Surrogate-model predictions

surrogate HSE06 run on 4H-SiC, pair made of a Si-on-C antisite and a Ta-on-Si substitution (Si_C–Ta_Si) finished: binding energy (positive if they attract) (Si_C(+1) + Ta_Si(+1) → Si_C–Ta_Si(+2)) = 0.42 eV
surrogate HSE06 run on polar orthorhombic HfO2 in Pca2_1, pair made of a Cd-on-Hf substitution and a P-on-O substitution (Cd_Hf–P_O) (remark: shallow levels aren't counted) finished: transition level above valence band (+5/+3) = 1.43 eV